A fitted model's guesses for real and hypothetical materials.

Q: What does ML-r2SCAN+rVV10 give for Ca3CdTe4 (space group P-1) (remark: without LO-TO splitting)?
A: The highest phonon wavenumber at q = 0 (without LO–TO splitting) is 199 cm-1.

Task: estimate the ML-r2SCAN+rVV10 result for an In4As3Sb(0 0 1) slab (space group Pmm2).
Answer: E_surf 0.72 J m⁻²